Values estimated by a neural network for materials that may not exist:

According to ML-r2SCAN, Ti$_3$MnFe$_4$Co$_4$AlB$_3$ [P4/mmm, #123] has a formation energy of -0.38 eV/atom.